Machine-learning estimates, not calculations

According to surrogate r²SCAN+rVV10, a scandium (0001)/polar orthorhombic hafnia-type hafnium oxide (210) stack (remark: this method failed a lab check: a work of adhesion's change between two substrates) has an ideal work of separation of 2.17 J/m2.

At the surrogate r²SCAN+rVV10 level, the rocksaline MgMoN<sub>2</sub> (10-12)/hexagonal copper aluminum oxide (10-10) interface shows an ideal work of separation of 1.65 J/m2.

According to surrogate r²SCAN+rVV10, the orthorhombic SrSi<sub>6</sub>N<sub>8</sub> (100)/tetragonal Sr<sub>4</sub>As<sub>2</sub>O (001) interface has an ideal work of separation of 2 J/m2.

According to surrogate r²SCAN+rVV10, the orthorhombic Y<sub>4</sub>C<sub>5</sub> (110)/trigonal lanthanum oxysulfide (0001) interface (remark: this method failed a lab check: work of separation) has an ideal work of separation of 1.16 J/m2.

According to surrogate r²SCAN+rVV10, P63/mmc Mg(10-10) on Pnma NiGe(101) has an ideal work of separation of 2.17 J/m2.

According to surrogate r²SCAN+rVV10, Fm-3m ThN(100) on P6/mmm FeSn(20-21) has an ideal work of separation of 1.94 J/m2.

According to surrogate r²SCAN+rVV10, Pm-3m Cu3Au(111) on Pm-3m VIr3(100) has an ideal work of separation of 4.19 J/m2.

At the surrogate r²SCAN+rVV10 level, the hexagonal magnesium diboride (10-10)/cubic magnesium germanide (110) interface (remark: this method failed a lab check: work of separation) shows an ideal work of separation of 2.5 J/m2.

According to surrogate r²SCAN+rVV10, a sodium (110)/dinickel silicide (100) stack (remark: this method has passed no lab check, and failed one on pairs that react) has an ideal work of separation of 1.57 J/m2.

According to surrogate r²SCAN+rVV10, the WC-type molybdenum phosphide (10-10)/D8m pentavanadium trisilicide (110) interface has an ideal work of separation of 4.22 J/m2.

At the surrogate r²SCAN+rVV10 level, the cubic zirconia (111)/rhombohedral RbHoS<sub>2</sub> (0001) interface shows an ideal work of separation of 0.19 J/m2.

At the surrogate r²SCAN+rVV10 level, the hexagonal tungsten mononitride (0001)/rhombohedral arsenic (0001) interface shows an ideal work of separation of 2.15 J/m2.